These calculated values have been blurred a little, so none is exact

approximate HSE06 predicts that Au on Si's site next to interstitial Na in diamond cubic Si has an energy gain upon Au_Si(-1) + Na_i(+1) + e⁻ → Au_Si–Na_i(-1) of 0.69 eV.

approximate HSE06 predicts that the first-neighbour pair formed by one B atom in place of a host Si atom and a single B atom replacing Si in beta-Si3N4 (remark: the host may rearrange around B_Si–B_Si(0)) has a transition level above valence band (0/-1) of 1.35 eV.

approximate HSE06 gives a single N atom replacing O paired with a vacancy on the Mg sublattice at nearest-neighbour distance in MgO (Fm-3m) (remark: N_O–v_Mg can rearrange into a lower defect) a binding energy of the neutral pair of 2.53 eV.

approximate HSE06 predicts that Si at a site normally held by Al immediately neighbouring the Zr_Al substitutional defect in wurtzite AlN has a binding energy for Si_Al(+1) + Zr_Al(-1) → Si_Al–Zr_Al(0) of 0.76 eV.

approximate HSE06 predicts that Al on Ga's site next to a vacancy of Ga in wurtzite GaN has a binding energy for Al_Ga(0) + v_Ga(-2) → Al_Ga–v_Ga(-2) of 0.26 eV.

approximate HSE06 predicts that the 0 state of mobile interstitial Ta in GaP (F-43m) (zinc-blende, unpaired electrons: 1) (remark: The search reached its limit of time before it had tried every likely hop, so a lower path is likelier than usual; If the spin changes on the way, to 3 unpaired electrons, the barrier in r2SCAN could be as low as 1.66 eV; If the spin changes on the way, to 3 unpaired electrons, the barrier in HSE06 could be as low as 1.70 eV) has a migration enthalpy (in all three dimensions) of 2.18 eV.

approximate HSE06 gives the nearest-neighbour configuration of Y on the Al sublattice and the Cl-on-O substitution in α-Al2O3 (remark: the host may rearrange around Cl_O–Y_Al(-1); the host may rearrange around Cl_O(-1)) a stabilization energy of the pair in Cl_O(-1) + Y_Al(0) → Cl_O–Y_Al(-1) of 0.54 eV.

approximate HSE06 predicts that P occupying one Si site paired with the Ti_Si substitutional defect at nearest-neighbour distance in 4H-SiC (P63mc) has a binding energy (positive if they attract) (between neutral defects) of 0.67 eV.

approximate HSE06 gives interstitial P with charge +5 in anatase TiO2 a long-range migration barrier (in all three dimensions) of 2.1 eV.

approximate HSE06 predicts that As on the Ga site paired with substitutional Sn on the Ga sublattice in ZB GaAs has a position of the +3/+2 level above the VBM of 0.25 eV.

approximate HSE06 gives Cl on the O site in monoclinic ZrO2 a +1/0 level relative to the VBM of 5.03 eV.

approximate HSE06 gives Ca at a Hf site paired with an In atom occupying a Hf site in monoclinic HfO2 (remark: the host may rearrange around Ca_Hf–In_Hf(0); the host may rearrange around Ca_Hf–In_Hf(-1)) a thermodynamic charge transition level (0/-1) from the valence band of 1.24 eV.

approximate HSE06 gives a nearest-neighbor pair of a H_i interstitial and a nitrogen atom occupying an oxygen site in alpha-quartz SiO2 (P3221) a binding energy (positive if they attract) (N_O(-1) + H_i(+1) → N_O–H_i(0)) of 3.7 eV.

approximate r2SCAN gives phosphorus migration by the interstitial mechanism in GeO2 (P42/mnm) (rutile, charge +3) a migration barrier (in all three dimensions) of 3.4 eV.

approximate r2SCAN predicts that Fe migration by the interstitial mechanism in MoS2 (P63/mmc) (bulk 2H, charge 0, unpaired electrons: 2) (remark: By the program's test, r2SCAN's top is a crossing of two electronic states, and not a smooth saddle; In r2SCAN, at the highest saddle, 1.0 electrons are in levels that lie above the host's conduction edge or under 0.15 eV below it, so they may be the host's, and the defect may not hold this charge there) has a diffusion barrier (within the (0 0 1) plane) of 0.86 eV.

approximate HSE06 gives strontium on the hafnium site beside lanthanum in place of one zirconium atom in Hf0.5Zr0.5O2 in hafnia's polar orthorhombic form, with Hf and Zr in alternate (001) planes (remark: the host may rearrange around La_Zr–Sr_Hf(+1); the host may rearrange around Sr_Hf(+1)) a binding energy (positive if they attract) (La_Zr(0) + Sr_Hf(+1) → La_Zr–Sr_Hf(+1)) of 0.71 eV.

approximate r2SCAN gives interstitial N diffusion in AlAs (F-43m) (zinc-blende, charge 0, unpaired electrons: 1) a migration barrier (in all three dimensions) of 1.75 eV.

approximate HSE06 predicts that O on P's site next to a vacancy of In in zinc-blende InP (F-43m) (remark: O_P–v_In can rearrange into a lower defect) has a -1/-2 level relative to the VBM of 0.22 eV.

approximate HSE06 predicts that a single Al atom replacing Zn and Al occupying one Zn site side by side in zinc-blende ZnSe (F-43m) has a binding energy for all-neutral constituents of -0.17 eV.

approximate HSE06 gives Ti substituting for Ga adjacent to one In atom in place of a host Ga atom in beta-Ga2O3 a transition level above valence band (+1/0) of 3.14 eV.

approximate HSE06 predicts that B occupying one C site directly beside Si occupying one C site in diamond has a ε(+1/0) referenced to the valence band edge of 0.59 eV.

approximate HSE06 predicts that a vacant O site beside Al at a Ga site in crystalline InGaZnO4, with Ga and Zn ordered in rows has a binding energy with the Fermi level at mid-gap of -0.09 eV.

approximate HSE06 gives one La atom in place of a host Ca atom paired with Y at a site normally held by Ca at nearest-neighbour distance in fluorite CaF2 (remark: the host may rearrange around La_Ca–Y_Ca(0); the host may rearrange around La_Ca–Y_Ca(-1)) a transition level above valence band (0/-1) of 8.2 eV.

approximate HSE06 predicts that the Ag_Zn substitutional defect directly beside a single N atom replacing O in wurtzite ZnO has an energy released by the reaction Ag_Zn(0) + N_O(0) → Ag_Zn–N_O(0) of 1.14 eV.